Estimated by a model fitted to DFT

[ML-r2SCAN+rVV10] Cmc21 Sr2Nb2O7(010) on Pnma PrScO3(001): work of separation = 1.38 J/m2
[ML-r2SCAN+rVV10] film of trigonal Ti2O(01-11) on cubic Sr3BiN(110) (remark: this method failed a lab check: work of separation): work of separation = 0.92 J/m2
[ML-r2SCAN+rVV10] P-3m1 NiTe2(0001) on P63mc ZnS(0001)A (remark: this method failed a lab check: work of separation): work of separation = 0.31 J/m2
[ML-r2SCAN+rVV10] Cmcm ZrSi(111) on P4/nmm Ta2Se(001): work of separation = 0.76 J/m2
[ML-r2SCAN+rVV10] film of cubic V(100) on orthorhombic TaNi3(001): work of separation = 4.6 J/m2
[ML-r2SCAN+rVV10] Im-3m Ta(111) on P63/mmc Mg(10-10): work of separation = 2.56 J/m2
[ML-r2SCAN+rVV10] film of cubic SrF2(110) on orthorhombic Sr2SnS4(010): work of separation = 0.74 J/m2
[ML-r2SCAN+rVV10] film of hexagonal Ti(0001) on trigonal TiS2(0001) (remark: this method failed a lab check: work of separation): work of separation = 3.34 J/m2